Q: What does ML-r2SCAN+rVV10 with HSE06 band edges give for a Sc-on-Ba substitution (Sc_{Ba}) in orthorhombic BaB2Se4 (No. 66) (in the growth that favours it most) (remark: further charges may be stable)?
A: The formation energy at the VBM for charge state 0 is 2.53 eV.

Task: estimate the ML-r2SCAN+rVV10 with HSE06 band edges result for a vacancy on the Zn sublattice (V_{Zn}) in trigonal Bi2Zn2Se5 (No. 164) (in the growth that favours it most) (remark: further charges may be stable).
Answer: formation energy at the VBM for charge state 0 0.73 eV

Q: What does ML-r2SCAN with HSE06 band edges give for a Cl-on-O substitution (Cl_{O}) in orthorhombic MgSeO3 (No. 62) (in the growth that favours it most) (remark: further charges may be stable)?
A: The formation energy at the VBM for charge state 0 is 3.33 eV.

Task: estimate the ML-r2SCAN with HSE06 band edges result for a vacancy on the O sublattice (V_{O}) in rhombohedral CaCdTi2O6 (No. 148) (in the growth that favours it most) (remark: further charges may be stable).
Answer: formation energy at the VBM for charge state 0 2.32 eV

Q: What does ML-r2SCAN with HSE06 band edges give for an In-on-Cu substitution (In_{Cu}) in monoclinic CuLaSe2 (No. 14) (in the growth that favours it most) (remark: further charges may be stable)?
A: The formation energy at the VBM for charge state 0 is 1.99 eV.

Q: What does ML-r2SCAN+rVV10 with HSE06 band edges give for Y on Ba's site in Ba3Sr3Sb2N2 (P63/mmc) (in the growth that favours it most) (remark: further charges may be stable)?
A: The formation energy at the VBM for charge state 0 is 1.23 eV.

Q: What does ML-r2SCAN+rVV10 with HSE06 band edges give for a vacancy on the Mo sublattice (V_{Mo}) in hexagonal ordered W0.25Mo0.75S2 (No. 187) (in the growth that favours it most) (remark: further charges may be stable)?
A: The formation energy at the VBM for charge state 0 is 4.30 eV.

Q: What does ML-r2SCAN with HSE06 band edges give for interstitial H (H_{i}) in monoclinic TiP2O7 (No. 15) (in the growth that favours it most) (remark: further charges may be stable)?
A: The formation energy at the VBM for charge state 0 is 1.27 eV.

Task: estimate the ML-r2SCAN+rVV10 with HSE06 band edges result for a Mo-on-As substitution (Mo_{As}) in orthorhombic SrBa2As4 (No. 43) (in the growth that favours it most) (remark: further charges may be stable).
Answer: formation energy at the VBM for charge state 0 3.44 eV

Task: estimate the ML-r2SCAN with HSE06 band edges result for Be on Sr's site in SrBe2O3 (P-3m1) (in the growth that favours it most) (remark: further charges may be stable).
Answer: formation energy at the VBM for charge state 0 2.23 eV

Q: What does ML-r2SCAN+rVV10 with HSE06 band edges give for a vacancy on the K sublattice (V_{K}) in monoclinic ThK2S3 (No. 12) (in the growth that favours it most) (remark: further charges may be stable)?
A: The formation energy at the VBM for charge state 0 is 1.47 eV.

Q: What does ML-r2SCAN+rVV10 with HSE06 band edges give for interstitial S (S_{i}) in monoclinic Tc3K2S6 (No. 15) (in the growth that favours it most) (remark: further charges may be stable)?
A: The formation energy at the VBM for charge state 0 is 1.44 eV.

Task: estimate the ML-r2SCAN with HSE06 band edges result for a Be-on-B substitution (Be_{B}) in tetragonal Ca3BN3 (No. 123) (in the growth that favours it most) (remark: further charges may be stable).
Answer: formation energy at the VBM for charge state 0 0.57 eV

Task: estimate the ML-r2SCAN with HSE06 band edges result for an Al-on-vanadium substitution (Al_{V}) in orthorhombic VBa2N3 (No. 64) (in the growth that favours it most) (remark: further charges may be stable).
Answer: formation energy at the VBM for charge state 0 1.69 eV

Q: What does ML-r2SCAN+rVV10 with HSE06 band edges give for a N-on-Se substitution (N_{Se}) in triclinic Nb2Se9 (No. 2) (in the growth that favours it most) (remark: further charges may be stable)?
A: The formation energy at the VBM for charge state 0 is 2.81 eV.

Q: What does ML-r2SCAN with HSE06 band edges give for interstitial Li (Li_{i}) in orthorhombic Ca2Ge (No. 62) (in the growth that favours it most) (remark: further charges may be stable)?
A: The formation energy at the VBM for charge state 0 is 1.14 eV.